A: Y4Si3O12 has an ML-estimated refraction index of 1.73.

Does anyone have the ML-estimated refractive index of Na3TlV2IrO10 handy?
It's 2.16.